Pm-3n Nb3Au(111) on Cmc21 Si2N2O(110) / ML-r²SCAN+rVV10 with HSE06 band edges (remark: this method failed a lab check) / electron injection barrier: 3.55 eV
monoclinic CuAl (10-1)/rhombohedral Ca2PI (0001) interface, coincidence cell 2 / ML-r²SCAN+rVV10 with HSE06 band edges (remark: this method failed a lab check) / electron injection barrier: 0.93 eV